ML estimates for real and hypothetical materials.

1. Im-3m Nb(110) on Pnma CaSnO3(001), fit 2: ML-r²SCAN+rVV10 with HSE06 band edges (remark: this method failed a lab check) electron barrier 0.0 eV